Learned estimates of DFT results for materials that may not exist (not calculations)

With ML-DFT (r2SCAN), we obtain for ordered PdGe0.5Si0.5 (P21/m) an interband ε_2 at 3 eV of 14.